Surrogate-model predictions (not calculations)

We ran ML-DFT (r2SCAN) on Ru₂YGe₂B (P4/mmm) and found that its predicted band gap is 0.00 eV.